Estimated by a model fitted to DFT

Formula; Theory; Remark; Ideal work of separation (W_sep) [J/m^2]
cobalt distannide (101)/strontium molybdate (101); estimated r²SCAN+rVV10; this method failed a lab check: work of separation; 0.43
Pm-3m HfRu(111) on P42/mnm IrO2(100); estimated r²SCAN+rVV10; -; 4.33
R-3c LaCuO3(11-20) on Fm-3m Ir2P(110); estimated r²SCAN+rVV10; -; 2.1
P6/mmm TaB2(10-11) on I-42d AgInS2(101); estimated r²SCAN+rVV10; this method failed a lab check: work of separation; 1.13
trivanadium silicide (110)/potassium (110); estimated r²SCAN+rVV10; -; 1.17
Fm-3m InTe(100) on P-3m1 BaMg2P2(0001); estimated r²SCAN+rVV10; this method failed a lab check: work of separation; 0.63
pentatungsten trisilicide (110)/K₂PtS₂ (001); estimated r²SCAN+rVV10; this method failed a lab check: work of separation; 0.5
V₃B₄ (001)/AuZn (110); estimated r²SCAN+rVV10; -; 3.24